Surrogate-model predictions

Formula & Functional & Remark & Ideal work of separation [J/m²] \\
\hline
hexagonal Lu(0001) covered by cubic CoSi$_{2}$(110) & surrogate r2SCAN+rVV10 & - & 4.2 \\
hexagonal ScAl$_{3}$C$_{3}$(0001) covered by tetragonal CuBS$_{2}$(101) & surrogate r2SCAN+rVV10 & - & 2.5 \\
monoclinic HfS$_{3}$(001) covered by orthorhombic TlI(010) & surrogate r2SCAN+rVV10 & - & 0.3 \\
cubic SrTe(100) covered by cubic V$_{3}$Sb(110) & surrogate r2SCAN+rVV10 & this method failed a lab check: work of separation & 1.3 \\
cubic MnSe(100) covered by cubic Co$_{2}$MnGa(100) & surrogate r2SCAN+rVV10 & this method failed a lab check: work of separation & 2 \\
I4/mcm Hf2Si(001) on I41/amd Mg2NF(001) & surrogate r2SCAN+rVV10 & this method failed a lab check: work of separation & 2.1 \\
Tl(0001) deposited on SiO$_{2}$(111) (α-cristobalite type) & surrogate r2SCAN+rVV10 & this method failed a lab check: a work of adhesion's change between two substrates & 0.4 \\
tetragonal Mo$_{5}$Si$_{3}$(100) covered by cubic Li(100) & surrogate r2SCAN+rVV10 & - & 2.3 \\
cubic GaN(111)A covered by cubic Si(111) & surrogate r2SCAN+rVV10 & - & 3.6 \\
cubic RuTe$_{2}$(111) covered by cubic Au(111) & surrogate r2SCAN+rVV10 & this method failed a lab check: work of separation & 1.6 \\
P-6m2 WN(10-12) on Pnma LaYO3(100) & surrogate r2SCAN+rVV10 & this method failed a lab check: work of separation & 2.2 \\
Pm-3m HoHg(110) on R-3m Ba3As2O8(0001) & surrogate r2SCAN+rVV10 & this method failed a lab check: work of separation & 1 \\
trigonal BaMg$_{2}$As$_{2}$(0001) covered by tetragonal MnPd(101) & surrogate r2SCAN+rVV10 & this method failed a lab check: work of separation & 1.8 \\
hexagonal Zr$_{5}$Si$_{3}$(0001) covered by hexagonal Ta$_{4}$AlC$_{3}$(0001) & surrogate r2SCAN+rVV10 & - & 4.5 \\
P63/mmc Ti(10-11) on Im-3m Na(111) & surrogate r2SCAN+rVV10 & - & 1.2 \\
cubic IrSb$_{3}$(110) covered by orthorhombic LiC(101) & surrogate r2SCAN+rVV10 & - & 0.8 \\